Read every value below as a machine-learned estimate of what the stated method would give, not as a calculation or measurement. Some random noise has been added.

ML-r2SCAN puts the segregation energy (final minus initial energy as the dopant leaves the semiconductor interior for the best interface site) for N at an interstitial site at the junction of BeAu and Si(111) (remark: an idealized interface) at -1.4 eV.
Result for S occupying one Si site at the interface that SiGe(001) forms with GdSi (remark: an idealized interface), ML-r2SCAN level, segregation energy (best interface site versus semiconductor bulk, negative values favour pile-up): -7.0 eV.
Q: What is the ML-r2SCAN interfacial segregation energy (energy at the preferred interface site, taking the semiconductor interior as zero) for Ge on a host lattice site at the plane of contact between RhSb and Si(001) (remark: an idealized interface)? A: about -0.01 eV.
In the case of Y (hcp) on Si(110) with one In atom in place of a host Si atom at the interface (remark: an idealized interface), the segregation energy per atom (most stable interface position minus a position inside the semiconductor) from ML-r2SCAN is -0.98 eV.
In this work, the best-site segregation energy (interface minus semiconductor interior) for one Ru atom in an interstitial position at the interface between amorphous Ga0.7La0.3O1.5 and Si(001) (remark: an idealized interface; a learned potential made the glass) at the ML-r2SCAN level is -0.2 eV.
With exchange and correlation described by ML-r2SCAN, the segregation energy (dopant energy at the best interface site minus that inside the semiconductor) for the Al interstitial at the interface of Si(111) with an overlayer of HfGe (remark: an idealized interface) is -2.5 eV.
The predicted best-site segregation energy (interface minus semiconductor interior) for Sr on Si(111) with one Cu atom in an interstitial position at the interface (remark: an idealized interface), using ML-r2SCAN, is -2.0 eV.
In ML-r2SCAN, the dopant segregation energy associated with a substitutional P atom at the interface between RuZn3 (relaxed from COD 7007706) and Si(001) (remark: an idealized interface) is -0.9 eV.
Method: ML-r2SCAN; property: segregation energy (dopant energy at the best interface site minus that inside the semiconductor); structure: an extra C atom between lattice sites at the interface of Ga (α-gallium) on Si(110) (remark: an idealized interface); value: -1.78 eV.
Note on Mo at an interstitial site at the junction of Ti2Ga3 (relaxed from COD 1522704) and Si(111) (remark: an idealized interface): interfacial segregation energy with ML-r2SCAN is -2.00 eV.
Density functional theory with ML-r2SCAN puts the best-site segregation energy for a single Pt interstitial sitting between the amorphous ErLaO3 film and the Si(001) surface (remark: an idealized interface; a learned potential made the glass) at -0.8 eV.
